Estimates, from a fitted model

For each compound: ML-estimated workfunction [eV]; ML-estimated bulk modulus [GPa]
TiPb2Se6 5.18, 37.0
GePbSe2 4.72, 38.9
HfO0.9Te1.1 4.62, 47.2
SrZn3O 3.52, 68
GaBi1.26Sb0.74S4 5.27, 34.8
BaFe1.79O0.4Se2.6 4.26, 37.1
Zn2AsPd2 4.54, 118
Mg2Si0.05Sn0.95 4.07, 42.4
TlBi0.69Sb0.31Te2 4.75, 35.7
TiPt2 5.02, 218
Zn2Y2Se5 4.89, 51
TlBi0.82Sb0.18Te2 4.76, 35.0
Co4Ir 4.73, 210
TlBi0.53Sb0.47Te2 4.75, 34.8
GeSe0.06S0.94 5.28, 36.1
IrSc2 3.13, 114